Surrogate-model predictions

[ML-predicted HSE06] monoclinic HfO₂ (P2₁/c), Nᵢ–Liᵢ center (remark: shallow levels aren't counted): transition level below conduction band (0/-2) = 2.26 eV
[ML-estimated HSE06] 4H-CSi, Vac(Si)–Pd(C) center: binding energy (positive if they attract) (between neutral defects) = 5.64 eV